crystal, symmetry, case, functional, result
strontium calcium zinc oxide SrCa2ZnO8, P312, (0001) face, "ML-BEEF-vdW, on RPBE's structures", adsorption energy of Cl by BEEF-vdW -0.32 eV
BeO(11−20) (wurtzite type)–CuAu(101) interface, -, -, ML-r2SCAN+rVV10 with HSE06 band edges, electron barrier 5.47 eV